Provenance: each value below was estimated by a machine-learned model emulating the named method, and none was calculated or measured. Some random noise has been added.

When Cd(0001) bonded to baddeleyite-type HfO2(001) with H at a dose of 1.0e15 cm^-2 in between (remark: not checked against measurements) is treated with surrogate r2SCAN, the film-substrate work of separation (including relaxation, with the impurity remaining on the surface where it is more stable) is 0.2 J/m².
Applied to the Ir(001)/baddeleyite-type ZrO2(-111) interface after the addition of N at a dose of 6.8e14 cm^-2 (remark: this method failed a lab check: a work of adhesion's change between two substrates), surrogate r2SCAN+rVV10 gives the relaxed work of separation (impurity left on the energetically preferred surface) as 1.2 J/m².
The surrogate r2SCAN result for the interfacial work of separation of Rh(111)/YF3(010) (β-YF3 structure) with a sheet density of 1.1e15 C atoms per cm² between film and substrate (remark: not checked against measurements) is 0.1 J/m².
The surrogate r2SCAN+rVV10 result for the relaxed work of separation of an overlayer of Pt(111) on Ga-ended 211 MAX-type Ti2GaC(0001) with a sheet density of 1.2e15 C atoms per cm² at the buried interface (remark: this method has passed no lab check, and failed one on pairs that react) is 2.1 J/m².
System: a film of Al(111) on C49-type HfSi2(101) with C impurities at 1.1e15 cm⁻² at the interface (remark: this method has passed no lab check, and failed one on pairs that react); functional: surrogate r2SCAN+rVV10; relaxed work of adhesion: about 1.8 J/m2.
What does surrogate r2SCAN+rVV10 give for the interfacial work of separation of In(101) on molybdenum disilicide-type WSi2(001) with S at 4.9 atoms per nm² trapped beneath the film (remark: this method has passed no lab check, and failed one on pairs that react)? 1.5 J/m2.
